Surrogate-model predictions

estimated r²SCAN+rVV10 run on C2/m Sc2Si2O7(010) on Fm-3m NaCl(110) finished: W_sep = 0.74 J/m2
estimated r²SCAN+rVV10 run on CoAl(110) on SiC(110) (zinc blende structure) (remark: this method failed its lab check) finished: W_sep = 3.05 J/m2
estimated r²SCAN+rVV10 run on P6/mmm NbB2(0001) on I4/mmm NbPd3(112) finished: W_sep = 4.63 J/m2
estimated r²SCAN+rVV10 run on CoAl (110)/Ta₂C (011̄1) (anti-CdI2 type) stack (remark: this method has passed no lab check, and failed one on pairs that react) finished: W_sep = 3.77 J/m2
estimated r²SCAN+rVV10 run on Pm-3m PrMg(100) on P63/mmc Zn(0001) finished: W_sep = 2.09 J/m2
estimated r²SCAN+rVV10 run on L12 ThRh₃ (100)/hexagonal Co (0001) finished: W_sep = 4.16 J/m2
estimated r²SCAN+rVV10 run on cubic NbO (100)/cubic LuRh₂ (110) finished: W_sep = 3.85 J/m2
estimated r²SCAN+rVV10 run on Cmcm ZrSi2(001) on I41/amd Sn(110) finished: W_sep = 1.56 J/m2